# Learned estimates of DFT results for materials that may not exist

[ML-r2SCAN] Re/GaN(10-10) interface: interfacial energy σ = 2.60 J/m²
[ML-r2SCAN] ZrRu2 on H-terminated diamond(111): interfacial energy σ = 1.06 J/m²
[ML-r2SCAN] ScNi2Ga on ZnO(000-1): interfacial energy σ = -3.24 J/m²
[ML-r2SCAN] YPt₃/6H-SiC(000-1) interface: interfacial energy σ = 0.89 J/m²
[ML-r2SCAN] Ta₃B₄/AlSb(001) interface: interfacial energy σ = 1.59 J/m²
[ML-r2SCAN] ErPt3 on AlAs(001): interfacial energy σ = 0.34 J/m²
[ML-r2SCAN] NbGa3 on InGaAs2(110): interfacial energy σ = 1.09 J/m²
[ML-r2SCAN] Yb₃Ge₅/ZnO(000-1) interface: interfacial energy σ = -2.47 J/m²
[ML-r2SCAN] Zr₃Ir/ZnTe(001) interface: interfacial energy σ = 0.03 J/m²
[ML-r2SCAN] Cu on BAs(001): interfacial energy σ = 1.14 J/m²
[ML-r2SCAN] Y2Au on InGaP2(110): interfacial energy σ = -1.63 J/m²
[ML-r2SCAN] ZrRu/InGaP₂(001) interface: interfacial energy σ = 0.20 J/m²